Estimated by a model fitted to DFT

Task: estimate the ML-HSE06 result for the complex formed by a Cl interstitial defect and Ca substituting for Ga in zinc blende gallium(III) arsenide in F-43m, No. 216.
Answer: binding energy for Ca_Ga^-1 + Cl_i^-1 ⇌ (Ca_Ga-Cl_i)^-2 (positive means attraction) 0.12 eV